Calculated results with some random noise added

1. monoclinic HfO2 (P21/c), C on O's site next to Ta on Hf's site: approximate HSE06 location of ε(-1/-2) above the valence band edge 5.02 eV
2. corundum (Al2O3), nearest-neighbor pair of a Cu interstitial and Ga on the Al site: approximate HSE06 (remark: the host may rearrange around Ga_Al–Cu_i(-1)) transition level above valence band (+1/-1) 6.88 eV